Surrogate-model predictions for known or invented materials (not calculations).

Q: What does ML-r2SCAN meta-GGA give for CuMgSi₂P₄ [I4̄]?
A: The ΔEf is -0.31 eV/atom.

Task: estimate the ML-r2SCAN+rVV10 result for PaLiKCl₆ [P3̄1c].
Answer: ΔEf -2.27 eV/atom

Q: What does ML-GGA-PBEsol give for PdCu₄Fe₄NbTa [Fm3̄m]?
A: The ΔEf is 0.00 eV/atom.

Task: estimate the ML-r2SCAN+U+rVV10 result for UNaRb₂Cl₆ [P2₁/c].
Answer: ΔEf -2.27 eV/atom